Learned estimates of DFT results for materials that may not exist (not simulated directly)

Calculations on monoclinic K6IrRhF12 (No. 14) with ML-DFT-r2SCAN yield an ε_∞ (r2SCAN) of 2.23. With ML-r²SCAN+rVV10, we obtain for the (0001) surface of rhombohedral Be(BrO3)2 (No. 148) an ionization energy of 7.58 eV. Calculations on orthorhombic Mg4Co3Pt (No. 47) with ML-DFT-r2SCAN yield a shear modulus G of 56 GPa. Calculations on tetragonal ZrPdCu2 (No. 123) with ML-DFT-r2SCAN yield a ΔE_f of -0.27 eV per atom. Calculations on monoclinic Ni3IrB2 (No. 12) with ML-DFT-r2SCAN yield a K_0 of 260 GPa. With ML-r²SCAN+rVV10, we obtain for hexagonal NaNbTe2 (No. 187) a predicted bandgap energy of 0.58 eV. With ML-DFT-r2SCAN, we obtain for the (2 1 1) surface of tetragonal sodium perruthenate (No. 88) a work function of 5.54 eV. With ML-DFT-r2SCAN, we obtain for the (1 1 1) surface of tetragonal BaSr4MoN4 (No. 125) a work function of 2.39 eV. With ML-r²SCAN+rVV10 with HSE06 band edges, we obtain for I4/mcm Zr2Ni(101) on R-3 CaPdF6(01-12) (remark: this method failed a lab check) an electron Schottky barrier of 0.98 eV. Calculations on amorphous GaAsTe (atomic ratio Ga:As:Te = 6:50:44) with ML-r²SCAN+rVV10 (remark: a learned potential made the glass) yield a Young's modulus (Y) of 22.2 GPa. Calculations on tungsten dissolved at low concentration in cubic cobalt metal (No. 229) with ML-DFT-r2SCAN yield a heat of solution with respect to the pure elemental solute of 0.51 eV. Calculations on tetragonal Ta7Nb14Zn2Ga14Mo (No. 139) with ML-DFT-r2SCAN yield a plasma frequency of 2.70 eV. Calculations on CdSe(10-10) with a VIr3 overlayer with ML-r²SCAN with HSE06 band edges (remark: this method failed a lab check) yield an electron Schottky barrier of -0.10 eV. With ML-DFT-r2SCAN, we obtain for cubic Rb4KGe3F12 (No. 229) a plasma frequency of 1.57 eV. With ML-HSE06 + spin-orbit coupling, we obtain for the Al0.0625Ga0.9375As0.1875Sb0.8125–GaAs1−xSbx (x = 0.5) heterointerface on a (001) InP substrate (remark: this method failed a lab check) a valence band discontinuity ΔE_v (positive if higher in Al0.0625Ga0.9375As0.1875Sb0.8125) of 0.28 eV. Calculations on monoclinic FrTe2Se2 (No. 15) with ML-DFT-HSE06 yield a predicted bandgap energy of 0.89 eV. Calculations on a-SiO2/(Ga,Yb)O_x/a-HfO2 (interlayer with Ga:Yb = 50:50 and 3.6×10¹⁴ cations cm⁻²) with ML-DFT-r2SCAN (remark: a learned potential made the glass; this method failed a lab check; the HfO2 is largely crystalline) yield a ΔV_th of -0.069 V. With ML-DFT-r2SCAN, we obtain for orthorhombic Sr2LaAlGe2O9 (No. 63) an electron effective mass m* of 0.44 m_e. With ML-DFT-r2SCAN, we obtain for the (1 1 1) surface of cubic BiY3S6 (No. 206) an ionization energy of 5.82 eV. With ML-r²SCAN+rVV10, we obtain for amorphous Si–Ge–Al–O (19 at.% Si, 11.2 at.% Ge, 3.7 at.% Al and 66 at.% O) (remark: a learned potential made the glass) a density of 2.75 g/cc. With ML-DFT-r2SCAN, we obtain for monoclinic NdRh3O6 (No. 12) (temperature: 300) an isotopically pure average lattice thermal conductivity at 300 K (r2SCAN, BTE) of 21.5 W/(m K). With ML-r²SCAN+rVV10 with HSE06 band edges, we obtain for Pmn21 AgCu2PS4(010) on 4H SiC(11-20) a valence band discontinuity ΔE_v (positive if higher in AgCu2PS4) of 0.52 eV. Calculations on O-terminated diamond(001) with a Ni3Si overlayer with ML-r²SCAN with HSE06 band edges (remark: this method failed a lab check) yield an electron Schottky barrier of 3.31 eV. With ML-DFT-HSE06, we obtain for a N-for-O substitution in zircon-type praseodymium vanadate (remark: further charges may be stable; 4f levels left out) an acceptor level (0/-) above E_v of 2.28 eV. With ML-DFT-r2SCAN, we obtain for the (0 1 1) surface of orthorhombic Zn2SrBi6Nb6O27 (No. 71) a surface energy σ of 0.90 J m-2. Calculations on the fcc Al(111)/orthorhombic BaZnOS(010) interface with ML-r²SCAN+rVV10 with HSE06 band edges (remark: this method failed a lab check) yield an electron Schottky barrier of 0.62 eV. With ML-DFT-HSE06, we obtain for orthorhombic MgAl2Se2S2 (No. 66) a high-frequency dielectric constant of 4.65. With ML-DFT-r2SCAN, we obtain for manganese dissolved at low concentration in bcc elemental tantalum a heat of solution with respect to the pure elemental solute of 0.27 eV. With ML-r²SCAN with HSE06's shift, we obtain for amorphous Ta51Y26Si15B8 oxynitride with 32% N (remark: a learned potential made the glass; this method failed a lab check) a predicted optical gap E_opt from Tauc extrapolation of 3.67 eV. Calculations on orthorhombic Bi2Se (No. 62) with ML-DFT-r2SCAN yield a K_0 of 25.5 GPa. Calculations on the GaAs1−xPx (x = 0.1875)–AlxGa1−xAs (x = 0.75) heterointerface on a (110) GaAs substrate with ML-HSE06 + spin-orbit coupling (remark: this method failed a lab check) yield a conduction band discontinuity ΔE_c (positive if higher in Al0.75Ga0.25As) of 0.16 eV. Calculations on the (0 1 1) surface of orthorhombic Pb6CoTeO10 (No. 20) (from the bulk band edges) with ML-DFT-r2SCAN yield an ionization energy of 5.19 eV.